Machine-learning estimates, not calculations

When a complex of F on the O site and a C interstitial in monoclinic HfO2 (P21/c) is calculated with estimated HSE06, the neutral-state association energy is 2.47 eV.

When the Be_Al-V_O pair in alpha-Al2O3 (R-3c) is calculated with ML-predicted HSE06 (remark: shallow levels aren't counted), the energy of the +1/0 transition above the valence band top is 4.38 eV.